* Sr2AlFeCa2O10 (110) surface [P2/c]: ML-r2SCAN γ_surf 0.79 J/m^2
* Ti12NbGa3Co2Si2 (001) surface [P4/nmm]: ML-r2SCAN γ_surf 2.03 J/m^2
* Ca8P5I [I-4]: ML-r2SCAN+rVV10 electron effective mass m* 1.45 m_0
* In0.9375Al0.0625As0.9375Sb0.0625–In0.75Al0.25As0.75Sb0.25 heterointerface, pseudomorphic on GaSb(001): ML-HSE06 + SOC (remark: this method failed a lab check) barrier height for holes going from In0.9375Al0.0625As0.9375Sb0.0625 to In0.75Al0.25As0.75Sb0.25 -0.08 eV
* Y3Ga2 (201) surface [P4/mbm]: ML-r2SCAN electron work function 3.52 eV
* Ac8Ge3PS4 [R-3m]: ML-r2SCAN heat of formation -1.77 eV/atom
* MoSi4As4 [P1], Mo vacancy: ML-HSE06 (remark: further charges may be stable) (0/-1) charge transition level above the VBM 0.72 eV
* Ra2Mg(BS3)2 [C2/m]: ML-r2SCAN electron effective mass m* 0.71 m_0
* Cu3Pt2O7 [I4/mmm]: ML-HSE06 predicted bandgap energy 0.56 eV
* trigonal HfTe2(0001) on a tetragonal PdHg(101) substrate: ML-r2SCAN+rVV10 (remark: this method failed a lab check) separation work 0.68 J/m^2
* BiCuGe2S6 [C2/c]: ML-r2SCAN bulk modulus K 30.5 GPa
* YTe on a Cd2SeTe(001) substrate: ML-r2SCAN with HSE06 band edges (remark: this method failed a lab check) φBn -0.22 eV